Estimates for ideal, clean interfaces

estimated r2SCAN+rVV10 predicts that Cmcm YGe3(001) on I41/amd GdVO4(110) (remark: this method failed a lab check: work of separation) has a work of separation of 1.01 J/m².

estimated r2SCAN+rVV10 predicts that an ErAuSn (110)/SmSF (001) junction has a work of separation of 1.37 J/m².

estimated r2SCAN+rVV10 gives a Ba₃SnO (110)/ZnSe (110) junction (remark: this method failed a lab check: work of separation) a work of separation of 1 J/m².

estimated r2SCAN+rVV10 predicts that P63/mmc PtSn(10-11) on P-6m2 MoP(10-11) has a work of separation of 2.72 J/m².

estimated r2SCAN+rVV10 predicts that a SiTe₂ (011̄1)/SrMg₂N₂ (0001) junction (remark: this method failed a lab check: work of separation) has a work of separation of 0.6 J/m².

estimated r2SCAN+rVV10 predicts that a BaZrO₃ (100)/BiOF (001) junction has a work of separation of 0.83 J/m².

estimated r2SCAN+rVV10 gives a PtSn (101̄0)/SrSn (111) junction a work of separation of 1.52 J/m².

estimated r2SCAN+rVV10 predicts that P6/mmm HfB2(10-11) on Pnma Ir2Si(001) has a work of separation of 4 J/m².

estimated r2SCAN+rVV10 gives a Ta₅N₆ (0001)/Ti₆Ge₅ (110) junction a work of separation of 2.66 J/m².

estimated r2SCAN+rVV10 gives a hexagonal La (0001)/PdSb₂ (100) junction a work of separation of 2.41 J/m².

estimated r2SCAN+rVV10 gives a Mo₅Ge₃ (101)/Ta₂N (101̄0) junction a work of separation of 4.61 J/m².

estimated r2SCAN+rVV10 predicts that a CaO₂ (001)/Y₆WO₁₂ (011̄2) junction has a work of separation of 1.03 J/m².

estimated r2SCAN+rVV10 gives a Ba₄Sb₂O (001)/Ba₃MgNb₂O₉ (011̄1) junction a work of separation of 0.97 J/m².

estimated r2SCAN+rVV10 predicts that a W₅Si₃ (101)/CrB₄ (001) junction has a work of separation of 4.82 J/m².

estimated r2SCAN+rVV10 gives a Pd (110)/MgB₂ (101̄1) junction a work of separation of 3.72 J/m².

estimated r2SCAN+rVV10 predicts that a BaNbO₃ (100)/bcc W (110) junction has a work of separation of 2.53 J/m².

estimated r2SCAN+rVV10 gives a CuPd (110)/PdSi (111) stack (remark: this method has passed no lab check, and failed one on pairs that react) a work of separation of 3.12 J/m².

estimated r2SCAN+rVV10 gives a NaYS₂ (0001)/Rb₂SnCl₆ (111) junction a work of separation of 0.37 J/m².

estimated r2SCAN+rVV10 gives a Nb₃B₂ (111)/Hf₂N₂S (011̄1) junction (remark: this method failed a lab check: work of separation) a work of separation of 2.68 J/m².

estimated r2SCAN+rVV10 predicts that I4/mcm Ni2B(110) on Pm-3m LaMg(110) has a work of separation of 3.59 J/m².

estimated r2SCAN+rVV10 gives a Cu (100)/PdSb₂ (100) junction a work of separation of 1.9 J/m².

estimated r2SCAN+rVV10 gives P-62m TaN(10-11) on F-43m ZnS(100) (remark: this method failed a lab check: work of separation) a work of separation of 1.27 J/m².

estimated r2SCAN+rVV10 gives P-3m1 Ge2Sb2Te5(0001) on P-3m1 SnS2(0001) a work of separation of 0.25 J/m².

estimated r2SCAN+rVV10 gives F-43m ZnS(110) on Fm-3m SnTe(110) a work of separation of 0.33 J/m².

estimated r2SCAN+rVV10 predicts that an InGaO₃ (101̄2)/RuSb₂ (101) junction has a work of separation of 1.42 J/m².

estimated r2SCAN+rVV10 predicts that CuZn(110) on PdCoO2(01−12) (delafossite structure) (remark: this method has passed no lab check, and failed one on pairs that react) has a work of separation of 2.24 J/m².

estimated r2SCAN+rVV10 predicts that a CuAl (101̄)/NiSi₂ (110) junction has a work of separation of 2 J/m².

estimated r2SCAN+rVV10 predicts that an Yb (100)/Ag (111) junction has a work of separation of 2.02 J/m².

estimated r2SCAN+rVV10 gives a WB (001)/ZrSiS (001) junction a work of separation of 0.96 J/m².

estimated r2SCAN+rVV10 predicts that a Zr (0001)/brookite-type TiO₂ (110) stack (remark: this method failed a lab check: a work of adhesion's change between two substrates) has a work of separation of 3.14 J/m².

estimated r2SCAN+rVV10 predicts that Cmce CoGe2(201) on P63/mmc Zr(0001) has a work of separation of 4.14 J/m².

estimated r2SCAN+rVV10 gives R-3m As(0001) on P63/mmc MoS2(0001) (remark: this method failed a lab check: work of separation) a work of separation of 0.33 J/m².